Estimated by a model fitted to DFT

We ran ML-estimated r²SCAN+rVV10 on face-centered cubic Rh (100) grown on cubic Ba3SnO (111) and found that its interface separation energy is 2.9 J m⁻².
When cubic ZrRh3 (100) grown on CsCl-type VTc (110) is calculated with ML-estimated r²SCAN+rVV10, the interface separation energy is 5.2 J m⁻².
We ran ML-estimated r²SCAN+rVV10 on body-centered cubic Li (111) grown on monoclinic MoO2 (10-1) and found that its interface separation energy is 2.7 J m⁻².
We ran ML-estimated r²SCAN+rVV10 on Im-3m Mo(111) on R-3m RbLuO2(0001) (remark: this method failed a lab check: work of separation) and found that its interface separation energy is 0.4 J m⁻².
We ran ML-estimated r²SCAN+rVV10 on hexagonal close-packed Os (10-10) grown on hexagonal Co (10-10) and found that its interface separation energy is 4.7 J m⁻².
When tetragonal MnAl (001) grown on tetragonal Ti2N (111) is calculated with ML-estimated r²SCAN+rVV10, the interface separation energy is 3.9 J m⁻².
When hexagonal Nb2GaC (0001) grown on cubic Rb2Te (111) is calculated with ML-estimated r²SCAN+rVV10 (remark: this method failed a lab check: work of separation), the interface separation energy is 1.1 J m⁻².
When cubic ZnAl2O4 (110) grown on orthorhombic perovskite NdRhO3 (001) is calculated with ML-estimated r²SCAN+rVV10, the interface separation energy is 2.7 J m⁻².
When Pnnm PtGe2(010) on Fdd2 Sr3P4(110) is calculated with ML-estimated r²SCAN+rVV10 (remark: this method failed a lab check: work of separation), the interface separation energy is 1.2 J m⁻².
When cubic SrTl (110) grown on body-centered cubic Na (100) is calculated with ML-estimated r²SCAN+rVV10, the interface separation energy is 0.7 J m⁻².
When hexagonal NiSb (10-10) grown on cubic Cs2PbCl6 (100) is calculated with ML-estimated r²SCAN+rVV10 (remark: this method failed a lab check: work of separation), the interface separation energy is 0.2 J m⁻².
We ran ML-estimated r²SCAN+rVV10 on monoclinic Ni3Sn4 (20-1) grown on CsCl-type TiRe (110) and found that its interface separation energy is 3.5 J m⁻².